A fitted model's guesses.

[ML-r²SCAN] Ca2MgIn2Cu3Si2 (R-3m) (remark: probably metallic, and in good metals electrons carry most of the heat): minimum lattice thermal conductivity = 0.785 W/(m K)